Estimated by a model fitted to DFT

compound & method & remark & work of separation [J m-2] \\
\hline
tetragonal Y₂BiO₂(101) covered by hexagonal WC(101̄0) & estimated r2SCAN+rVV10 & - & 1.52 \\
rhombohedral NaBiO₃(0001) covered by orthorhombic BaBr₂(001) & estimated r2SCAN+rVV10 & - & 0.47 \\
hexagonal Ta₃AlC₂(0001) covered by cubic ScSb(100) & estimated r2SCAN+rVV10 & - & 2.72 \\
fcc Al(111) covered by cubic Mo₃Si(100) & estimated r2SCAN+rVV10 & - & 3.94 \\
orthorhombic Ta₃N₅(001) covered by tetragonal NbPd₃(112) & estimated r2SCAN+rVV10 & this method failed a lab check: work of separation & 2.52 \\
C2/m Hf2Te(001) on Cmcm BaPd(111) & estimated r2SCAN+rVV10 & - & 1.13 \\
rhombohedral Ni₃C(011̄2) covered by cubic LaNi₂(111) & estimated r2SCAN+rVV10 & - & 3.57 \\
hexagonal CaAgAs(101̄0) covered by cubic HoTe(100) & estimated r2SCAN+rVV10 & this method failed a lab check: work of separation & 1.29 \\
tetragonal YSi₂(001) covered by TiSi₂(010) [Cmcm] & estimated r2SCAN+rVV10 & - & 2.68 \\
marcasite-type CuSe₂(101) covered by rhombohedral Ti₈C₅(011̄2) & estimated r2SCAN+rVV10 & - & 3.62 \\
bcc Ra(110) covered by rock-salt TbTe(100) & estimated r2SCAN+rVV10 & - & 0.82 \\
tetragonal CuGaTe₂(110) covered by CsCl-type NdZn(110) & estimated r2SCAN+rVV10 & this method failed a lab check: work of separation & 1.58 \\
C2/m In2Si2O7(010) on Fm-3m CeO2(111) & estimated r2SCAN+rVV10 & - & 1.16 \\
Fm-3m Ir(100) on P21 Te2O5(001) & estimated r2SCAN+rVV10 & this method failed a lab check: work of separation & 1.88 \\
P-6m2 TaN(10-11) on Fm-3m ThSe(100) & estimated r2SCAN+rVV10 & - & 2.16 \\
Cmce Ba2PdF6(100) on Fm-3m BaO(100) & estimated r2SCAN+rVV10 & - & 0.59 \\